Estimates for ideal, clean interfaces

| Crystal | Theory | Remark | Separation work [J m-2] |
|---|---|---|---|
| Fm-3m YSb(100) on Cmcm BaPd(111) | ML-estimated r²SCAN+rVV10 | - | 1.1 |
| orthorhombic PtF4 (010) on a cubic Rb2O (110) substrate | ML-estimated r²SCAN+rVV10 | - | 2.4 |
| cubic Pt (110) on an orthorhombic Ag2SeO4 (111) substrate | ML-estimated r²SCAN+rVV10 | this method failed a lab check: work of separation | 1.8 |
| orthorhombic PtGeSe (010) on a tetragonal Sr3Ti2O7 (001) substrate | ML-estimated r²SCAN+rVV10 | - | 0.5 |
| cubic Cu (111) on a cubic ZrB12 (111) substrate | ML-estimated r²SCAN+rVV10 | - | 4.3 |
| P21/c Sr2B2O5(001) on Pnma Sb2Se3(101) | ML-estimated r²SCAN+rVV10 | - | 0.4 |
| cubic BaNbO3 (100) on a monoclinic TaSb2 (20-1) substrate | ML-estimated r²SCAN+rVV10 | - | 1.3 |
| tetragonal TiH2 (101) on a tetragonal La2O2Te (101) substrate | ML-estimated r²SCAN+rVV10 | this method failed a lab check: work of separation | 0.5 |
| P63/mmc BaAgSb(10-10) on I4/mmm Ba2ZrS4(001) | ML-estimated r²SCAN+rVV10 | - | 0.6 |
| cubic V3Ge (100) on a hexagonal YSi2 (11-20) substrate | ML-estimated r²SCAN+rVV10 | - | 3 |
| cubic NbRh3 (110) on a cubic Ta (100) substrate | ML-estimated r²SCAN+rVV10 | - | 5.4 |
| cubic Pt (110) on a rhombohedral CuInO2 (11-20) substrate | ML-estimated r²SCAN+rVV10 | this method failed a lab check: work of separation | 2.2 |